compound & symmetry & system & functional & remark & result \\
\hline
Ca3SiO & Pnma & (001) surface & ML-RPBE & - & adsorption energy of C by RPBE 3.2 eV \\
amorphous Ge66Pb34 oxide & - & - & ML-r²SCAN+rVV10 & a learned potential made the glass & formation energy -1.7 eV/atom \\
CsPSeS2 & Immm & - & ML-r²SCAN+rVV10 & - & bulk modulus 14 GPa \\
InAs0.625P0.375/AlAs0.1875Sb0.8125 on InAs(110) & - & - & ML-HSE06 with spin–orbit coupling & this method failed a lab check & electron barrier from the first layer into the second 1.2 eV \\